Calculated results with some random noise added

α-Al2O3 (R-3c, rhombohedral), N(O)–F(O) center
functional: approximate HSE
pairing energy (positive means attraction) for (F(O)-N(O))⁺² from F(O)⁺¹ + N(O)⁺¹: -0.28 eV

polar orthorhombic HfO2 (Pca21, orthorhombic), Va(O)–Sc(Hf) center
functional: approximate HSE
pairing energy (positive means attraction) for (Sc(Hf)-Va(O))⁻³ from Sc(Hf)⁻¹ + Va(O)⁻²: -0.46 eV

4H-SiC (P63mc, hexagonal), P(Si)–Ge(Si) center
functional: approximate HSE
pairing energy (positive means attraction) for EF = Ev + Eg/2: -0.02 eV

bixbyite Y2O3, Zr(Y)–Zr(Y) center
functional: approximate HSE
pairing energy (positive means attraction) for Fermi level at the host's own trapped hole's level: -0.33 eV

ZnO, Va(O)–Li(Zn) center
functional: approximate HSE
remark: Li_Zn probably holds its hole too weakly here
pairing energy (positive means attraction) for (Li(Zn)-Va(O))⁺¹ from Li(Zn)⁻¹ + Va(O)⁺²: 1.86 eV

cubic diamond (C), P(C)–P(C) center
functional: approximate HSE
remark: P_C–P_C(0) has rearranged away from the named sites; the host may rearrange around P_C–P_C(0)
pairing energy (positive means attraction) for (P(C)-P(C))⁰ from P(C)⁰ + P(C)⁰: 2.01 eV

HfZrO4 (Pc, monoclinic), La(Hf)–La(Hf) center, modeled as an ordered alloy
functional: approximate HSE
remark: the host may rearrange around La_Hf–La_Hf(+2); La_Hf–La_Hf can rearrange into a lower defect; the host may rearrange around La_Hf(+1)
pairing energy (positive means attraction) for (La(Hf)-La(Hf))⁺² from La(Hf)⁺¹ + La(Hf)⁺¹: 0.1 eV

β-Ga2O3 (C2/m, monoclinic), Va(Ga)–S(O) center
functional: approximate HSE
remark: S_O–v_Ga can rearrange into a lower defect; v_Ga can rearrange into a lower defect
pairing energy (positive means attraction) for (S(O)-Va(Ga))⁻¹ from S(O)⁰ + Va(Ga)⁻¹: 2.48 eV

alpha-quartz GeO2, Va(O)–N(O) center
functional: approximate HSE
remark: N_O–v_O(+2) has rearranged away from the named sites; a lower state of N_O–v_O(+2) may be missing
pairing energy (positive means attraction) for (N(O)-Va(O))⁺² from N(O)⁰ + Va(O)⁺²: 0.49 eV

Si, H(i)–F(i) center
functional: approximate HSE
pairing energy (positive means attraction) for (F(i)-H(i))⁰ from F(i)⁺¹ + H(i)⁻¹: 1.1 eV

zinc-blende SiGe (F-43m, cubic), O(i)–O(i) center, modeled as an ordered alloy
functional: approximate HSE
pairing energy (positive means attraction) for neutral pair from neutral constituents: 0.66 eV

α-quartz SiO2, P(Si)–C(O) center
functional: approximate HSE
pairing energy (positive means attraction) for (C(O)-P(Si))⁰ from C(O)⁻¹ + P(Si)⁺¹: 2.27 eV

wurtzite GaN (P63mc), C on Ga's site next to Cd on Ga's site
functional: approximate HSE
pairing energy (positive means attraction) for neutral pair from neutral constituents: 4.54 eV

monoclinic ZrO2 (P21/c), La on Zr's site next to a vacancy of O
functional: approximate HSE
remark: the host may rearrange around La_Zr(+2)
pairing energy (positive means attraction) for Fermi level at the host's own trapped hole's level: 0.43 eV

zinc-blende ZnSe (F-43m), N on Se's site next to a vacancy of Zn
functional: approximate HSE
remark: N_Se–v_Zn can rearrange into a lower defect
pairing energy (positive means attraction) for (N(Se)-Va(Zn))⁻² from N(Se)⁻¹ + Va(Zn)⁻¹: 0.22 eV

InGaZnO4 (P2/m, monoclinic), Va(O)–Zn(Ga) center, modeled as an ordered alloy
functional: approximate HSE
pairing energy (positive means attraction) for (Zn(Ga)-Va(O))⁻¹ from Zn(Ga)⁻¹ + Va(O)⁰: 0.09 eV

GaAs, Sn(Ga)–N(As) center
functional: approximate HSE
pairing energy (positive means attraction) for (N(As)-Sn(Ga))⁺¹ from N(As)⁰ + Sn(Ga)⁺¹: 0.29 eV

cubic BAs (F-43m, cubic), Va(B)–C(As) center
functional: approximate HSE
pairing energy (positive means attraction) for (C(As)-Va(B))⁻¹ from C(As)⁻¹ + Va(B)⁰: 0.36 eV

rutile (TiO2), H(i)–Va(Ti) center
functional: approximate HSE
remark: sensitive to the host's soft mode
pairing energy (positive means attraction) for EF = Ev + Eg/2: 0.81 eV

diamond-cubic Ge (Fd-3m), Si on Ge's site next to Si on Ge's site
functional: approximate HSE
pairing energy (positive means attraction) for neutral pair from neutral constituents: -0.36 eV

AlN, Zn(Al)–Ti(Al) center
functional: approximate HSE
pairing energy (positive means attraction) for (Ti(Al)-Zn(Al))⁺¹ from Ti(Al)⁺¹ + Zn(Al)⁰: 0.25 eV

beta-Si3N4, C(Si)–C(Si) center
functional: approximate HSE
pairing energy (positive means attraction) for (C(Si)-C(Si))⁻² from C(Si)⁻² + C(Si)⁰: 2.35 eV

rhombohedral perovskite LaAlO3, Va(O)–F(O) center
functional: approximate HSE
pairing energy (positive means attraction) for (F(O)-Va(O))⁺² from F(O)⁺¹ + Va(O)⁺¹: -0.57 eV

2H-WSe2, Va(Se)–Cl(Se) center
functional: approximate HSE
pairing energy (positive means attraction) for EF = Ev + Eg/2: 0.55 eV

zircon (ZrSiO4), H(i)–La(Zr) center
functional: approximate HSE
pairing energy (positive means attraction) for (La(Zr)-H(i))⁰ from La(Zr)⁻¹ + H(i)⁺¹: -0.03 eV

alpha-SnO (P4/nmm), Ga on Sn's site next to Na on Sn's site
functional: approximate HSE
pairing energy (positive means attraction) for (Ga(Sn)-Na(Sn))⁻² from Ga(Sn)⁻¹ + Na(Sn)⁻¹: -0.39 eV

InP, Se(P)–Se(P) center
functional: approximate HSE
pairing energy (positive means attraction) for p-type limit, EF = Ev: -0.18 eV